Formula; Space group; System; Theory; Vacuum work function [eV]
Zr-Ni compound Zr5Ni3; P4/mmm, No. 123; (112) face; ML-r²SCAN; 3.53